Crystal; Functional; Remark; Result
P42/mnm IrO2(100) on P63/mmc NiSb(10-10), fit 4; ML-r2SCAN+rVV10; this method failed a lab check; work of separation (WoS) 1.60 J/m2
amorphous Ga₁₈Se₈₂ (at.%); an ML model of a learned potential; -; density ρ 4.31 g/cm^3